Estimated by a model fitted to DFT

rock-salt MgO, gallium in place of one magnesium atom paired with a La_Mg substitution; surrogate HSE06; E_B (neutral): 1.82 eV
wurtzite AlN, substitutional Be on the Al site in the first coordination shell of one N atom in an interstitial position; ML-HSE06; fixed-charge binding energy (q = 0): 1.68 eV
β-Si3N4, phosphorus replacing a silicon atom next to substitutional tellurium on the nitrogen sublattice; surrogate HSE06; binding energy of the neutral pair: 4 eV
Cu2O [Pn-3m], Na substituting for Cu next to a F_i interstitial; ML-estimated HSE06; energy lowering upon pairing, Na_Cu(0) + F_i(+1) → Na_Cu–F_i(+1): 0.56 eV